Machine-learning estimates, not calculations

We ran ML-predicted HSE06 on mobile interstitial F, q = -1 in Sc2O3 (bixbyite) and found that its migration barrier is 1.52 eV. We ran surrogate HSE06 on interstitial I atoms, q = +1 in GaP [F-43m] (zinc-blende) and found that its kinetic barrier to long-range diffusion is 1.3 eV. When Te_int carrying total charge 0 in wurtzite GaN is calculated with ML-estimated HSE06, the migration enthalpy is 1.39 eV. We ran ML-estimated r2SCAN on Ge_i^+4 in CdTe [F-43m] (zinc-blende) and found that its migration energy is 1.23 eV. When the first-neighbour pair formed by a single Cl interstitial and substitutional Se on the Ge site in germanium is calculated with ML-predicted HSE06, the fixed-charge binding energy for Se_Ge(+2) + Cl_i(0) → Se_Ge–Cl_i(+2) is 0.34 eV. When a complex of the Mg-on-Si substitution and P substituting for Si at nearest-neighbour separation in 3C-SiC is calculated with ML-predicted HSE06, the binding energy associated with Mg_Si(-2) + P_Si(+1) → Mg_Si–P_Si(-1) is 1.02 eV. When a complex of N on the O sublattice and the O vacancy at nearest-neighbour separation in monoclinic HfO2 [P21/c] is calculated with ML-predicted HSE06 (remark: shallow levels aren't counted), the +7/+6 ionization level above the VBM is 0.21 eV. When diffusing H interstitials [-1] in ZnO (wurtzite) is calculated with ML-r2SCAN, the migration energy is 1.17 eV. We ran surrogate HSE06 on vacancy-mediated W diffusion in ZnTe [F-43m] (zinc-blende, on Zn's site, paired with a vacancy of Zn, charge -2) and found that its long-range migration barrier is 1.66 eV. We ran surrogate HSE06 on a nearest-neighbor pair of an O atom at an interstitial site and a Fe interstitial in Si-I and found that its energy lowering upon pairing, Fe_i(+1) + O_i(0) → Fe_i–O_i(+1) is 0.44 eV. When Br on O's site next to a vacancy of O in cubic In2O3 is calculated with ML-predicted HSE06, the binding energy of the pair in charge state +2 is -0.02 eV. We ran ML-estimated HSE06 on a nearest-neighbor pair of a Si_As substitution and a Ge atom occupying an In site in CuAu-I ordered InGaAs2 [P-4m2] (an ordered alloy) and found that its binding energy for all-neutral constituents is 1.18 eV. When In on Mo's site next to a vacancy of Mo in 2H-MoS2 [P63/mmc] is calculated with ML-predicted HSE06 (remark: shallow levels aren't counted), the -1/-2 thermodynamic level (from VBM) is 0.45 eV. When Cr at an interstitial site with a vacancy on the N sublattice as its nearest neighbour in bulk hexagonal BN is calculated with ML-estimated HSE06, the binding energy in the neutral charge state is 4.11 eV. We ran ML-HSE06 on Y substituting for Zr adjacent to the V_Zr defect in HfZrO4 [Pc] (an ordered alloy) (remark: shallow levels aren't counted) and found that its -2/-3 level, VBM-referenced is 1.89 eV. When one Li atom in an interstitial position and the Al-on-C substitution side by side in cubic diamond (C) is calculated with ML-HSE06, the charge-neutral pair binding energy is 5.63 eV.